Estimates for ideal, clean interfaces

We ran surrogate r2SCAN+rVV10 on C2/c Ta6S(001) on I4/mmm NbGa3(101) and found that its work of separation per unit area is 4.69 J/m^2.